These calculated values have been blurred a little, so none is exact

Hf0.5Zr0.5O2 in hafnia's polar orthorhombic form, with Hf and Zr in alternate (001) planes, Sr on Hf's site next to Ti on Hf's site
functional: approximate HSE06
remark: the host may rearrange around Sr_Hf–Ti_Hf(+1); a lower state of Sr_Hf–Ti_Hf(+1) may be missing; the host may rearrange around Sr_Hf–Ti_Hf(0)
ε(+1/0) referenced to the valence band edge: 0.82 eV

polar orthorhombic HfO2, Zr occupying one Hf site and Y on the Hf sublattice side by side
functional: approximate HSE06
+1/0 ionization level above the VBM: 0.78 eV

4H-SiC (space group P63mc), Mg_Si-V_C pair
functional: approximate HSE06
remark: at or just beyond a band edge in HSE06
E(+2/+1) − E_VBM: 0.22 eV

cubic BN, one C atom in place of a host N atom with one C atom in place of a host N atom as its nearest neighbour
functional: approximate HSE06
+1/0 ionization level above the VBM: 0.18 eV

β-Si3N4, C on Si's site next to O on N's site
functional: approximate HSE06
E(0/-1) − E_VBM: 4.32 eV

α-Al2O3, Ca_Al-Zn_Al complex
functional: approximate HSE06
-1/-2 ionization level above the VBM: 1.7 eV

wurtzite GaN, In-on-Ga substitution directly beside a vacancy on the Ga sublattice
functional: approximate HSE06
remark: In_Ga–v_Ga can rearrange into a lower defect
position of the -1/-2 level above the VBM: 1.69 eV

silicon, nearest-neighbour pair of the Au-on-Si substitution and substitutional In on the Si site
functional: approximate HSE06
0/-1 ionization level above the VBM: 0.45 eV

quartz (SiO2) (space group P3221), one C atom in place of a host Si atom paired with substitutional Sn on the Si site at nearest-neighbour distance
functional: approximate HSE06
remark: the host may rearrange around C_Si–Sn_Si(-1); the host may rearrange around C_Si–Sn_Si(-2)
-1/-2 thermodynamic level (from VBM): 6.06 eV